Surrogate-model predictions

cubic PrMg2(110)/cubic PbS(100) junction / ML-r2SCAN+rVV10 (remark: this method failed a lab check: work of separation) / work of separation: 1.78 J/m²
P63/mmc La(0001) on Pm-3m YbIn(110) / ML-r2SCAN+rVV10 / work of separation: 1.82 J/m²
Pnma IrGe(001) on P63/mmc MgMoN2(10-10) / ML-r2SCAN+rVV10 (remark: this method failed a lab check: work of separation) / work of separation: 1.98 J/m²
P4/mmm TaRu(101) on R-3m AgScO2(11-20) / ML-r2SCAN+rVV10 (remark: this method failed a lab check: work of separation) / work of separation: 2.77 J/m²
tetragonal SrGa4(103)/orthorhombic IrSi(011) junction / ML-r2SCAN+rVV10 / work of separation: 2.26 J/m²
cubic PdAs2(100)/tetragonal Hf3Te2(001) junction / ML-r2SCAN+rVV10 / work of separation: 0.44 J/m²
orthorhombic Y4C5(010)/orthorhombic Nb3B4(101) junction / ML-r2SCAN+rVV10 / work of separation: 3.74 J/m²
Immm V3B4(110) on Pm-3m VTc(100) / ML-r2SCAN+rVV10 / work of separation: 5.55 J/m²